- Fm-3m Cu(100) on Pnma GeS(100): ML-r²SCAN+rVV10 (remark: this method failed a lab check) work of separation 1.22 J/m²
- VNi9Zn2 in P4/mmm, neutral V vacancy, V-rich: ML-r²SCAN formation energy 2.90 eV
- Mg2Au8Ga3 in C2/m: ML-r²SCAN plasma frequency 5.65 eV
- K5AuCl4 in C2/m, one chlorine and one gold atom with their lattice sites swapped, charge: 0: ML-r²SCAN energy to exchange two nearby atoms 0.18 eV
- YIn3Ga24O40 in P-1, Cr on the Ga site (Cr_Ga), in the growth that favours it most: ML-r²SCAN with HSE06 band edges (remark: further charges may be stable) formation energy with Fermi level in mid gap 0.83 eV
- TiN (110)–1L-MoSSe (S side down) interface: ML-r²SCAN+rVV10 with HSE06 band edges (remark: this method failed a lab check) electron barrier 0.31 eV
- Co (111) (Fm-3m) on a Zr2N2S (0001) (P6_3/mmc) substrate: ML-r²SCAN+rVV10 with HSE06 band edges (remark: this method failed a lab check) electron barrier -0.04 eV
- cadmium aluminum selenide (CdAl2Se4) in I-42m: ML-r²SCAN electronic permittivity 5.62
- Tm2HfTl6SnF18 in P2_1/c: ML-r²SCAN+rVV10 (remark: 4f levels left out) predicted band gap 3.78 eV
- Li4CoGeO6 in C2: ML-r²SCAN+U formation energy -1.93 eV/atom
- amorphous Ga0.12As0.22Te0.47S0.19: an ML model of a learned potential density 4.90 g/cm³
- Bi2NOF11 in P1: ML-HSE predicted band gap 4.05 eV